Estimates, from a fitted model

# ML-estimated band gap [electronvolts]; ML-estimated atomic volume [Å³]; ML-estimated highest phonon frequency [meV]; ML-estimated enthalpy of formation [eV/atom]
Pr0.09La2.91ONS2: 2.5 21.7 66.7 -2.7
O0.85S0.15: 4.9 15.65 198 -0.32
CuGeGaN3: 1.9 11.55 98.9 -0.25
HoAgSe2: 1.8 24.7 23.3 -1.4
MgHg4Se4S: 0.79 27.0 39.7 -0.46
NdHoO3: 5.3 14.60 75.2 -3.8
ZrPN3: 3.1 10.75 138 -1.2
Li2CoGe3Mo3S14: 1.2 19.42 61.5 -0.80